amorphous Zn30In25Ga24Sn21 oxide was studied in ML-r2SCAN+rVV10 (remark: a learned potential made the glass), where its elastic modulus (E) equals 110 GPa.
Within ML-r2SCAN+rVV10, amorphous S52Zn36Ga12 oxide (remark: a learned potential made the glass) is found to have an elastic modulus (E) of 51.7 GPa.